# Estimates from a network trained on simulations for materials that may not exist

- Bi (space group R-3m), single silicon impurity atom: ML-r²SCAN+rVV10 solution energy relative to the elemental solute 1.23 eV